# Surrogate-model predictions for possibly hypothetical materials

Calculations on Ga1 O4 Sc2 [P$\bar{3}$m1] with ML-DFT-r2SCAN yield a clamped-ion permittivity ε$_∞$ computed with the r2SCAN functional of 4.4.
Calculations on Ca1 O8 Te1 Zr2 [Cmmm] with ML-DFT-HSE06 yield an electronic dielectric constant of 3.8.